# Learned estimates of DFT results for possibly hypothetical materials

Q: What does ML-r²SCAN give for Sr2Sc12Ge16Pd5 (space group P4/mmm)?
A: The formation energy from the elements is -0.81 eV atom⁻¹.

Q: What does ML-r2SCANh give for Zn24Ti5RuN24 (space group P1)?
A: The formation energy from the elements is -0.44 eV atom⁻¹.

Task: estimate the ML-r2SCAN+rVV10 result for GaSi2Ag5Sn2S4O6 (space group C2).
Answer: formation energy from the elements -1.25 eV atom⁻¹

Q: What does ML-r²SCAN give for Na3VAs3 (space group C2/m)?
A: The formation energy from the elements is -0.56 eV atom⁻¹.

Task: estimate the ML-r²SCAN result for LaZr2N3 (space group R3m).
Answer: formation energy from the elements -1.77 eV atom⁻¹

Q: What does ML-r²SCAN give for Sr2Ga2B4O11 (space group Pbam)?
A: The formation energy from the elements is -2.68 eV atom⁻¹.

Task: estimate the ML-r2SCAN+rVV10 result for KBPO4F (space group Cc).
Answer: formation energy from the elements -2.71 eV atom⁻¹

Q: What does ML-r²SCAN give for VIrAl3 (space group Pnma)?
A: The formation energy from the elements is -0.62 eV atom⁻¹.